Please note that all values here are machine-learned estimates of the indicated method's results, not actual calculations or measurements. Some random noise has been added.

The ML-estimated r2SCAN+rVV10 value of the work of separation (relaxed, with the impurity staying on whichever surface gives the lower energy) for Ti (0001) in contact with WC-terminated ζ-Fe2N-structured W₂C (110) across an interface containing B at a dose of 5.0e14 cm^-2 (remark: this method has passed no lab check, and failed one on pairs that react) is 5.11 J/m2.
ML-estimated r2SCAN predicts the relaxed work of separation (cost per unit area of detaching the film, with the impurity on the more favourable face) for Pd (111) on monoclinic tungsten trioxide-structured WO₃ (010) with 9.0e14 F atoms per square centimetre where the two meet (remark: not checked against measurements) to be about 0.3 J/m2.
Going by ML-estimated r2SCAN+rVV10, the impurity-modified work of separation for the Cu (001)/rutile-structured RuO₂ (100) interface with 6.0 atoms of B per square nanometre (remark: this method has passed no lab check, and failed one on pairs that react) should be 1.6 J/m2.
In ML-estimated r2SCAN+rVV10, the relaxed separation energy per unit area associated with Pb (001) on TaN (110) (rock salt type) with F at 12.9 atoms per nm² where the two meet (remark: this method has passed no lab check, and failed one on pairs that react) is 0.64 J/m2.
For Fe (110) bonded to rock salt-structured HfC (001) with Cl at 2.7 atoms per nm² in between (remark: not checked against measurements), the relaxed separation energy per unit area at the ML-estimated r2SCAN level of theory is 2.0 J/m2.
In this work, the relaxed separation work (lower of the values for leaving the impurity on the film or on the substrate) for the Sr (111)-on-Al-terminated 211 MAX-structured Ti₂AlC (0001) interface carrying H at a dose of 1.3e15 cm^-2 (remark: this method has passed no lab check, and failed one on pairs that react) at the ML-estimated r2SCAN+rVV10 level is about 0.8 J/m2.
Within ML-estimated r2SCAN+rVV10, the interfacial work of separation (both surfaces relaxed, impurity retained by the one that binds it more strongly) for an interface holding 1.1e15 atoms/cm² of S between Cu (111) and B-terminated CuAl2-structured Mo₂B (001) (remark: this method has passed no lab check, and failed one on pairs that react) comes to about 1.39 J/m2.
Within ML-estimated r2SCAN, the work of separation (relaxed, with the impurity staying on whichever surface gives the lower energy) for an interface holding C impurities at 6.8e14 cm⁻² between Ir (111) and ilmenite-structured ZnTiO₃ (0001) (remark: not checked against measurements) comes to about 0.72 J/m2.
Density functional theory with ML-estimated r2SCAN puts the interfacial work of separation for the Sn (100)/TaN (110) (rock salt type) boundary decorated with O impurities at 6.1e14 cm⁻² (remark: not checked against measurements) at 0.32 J/m2.
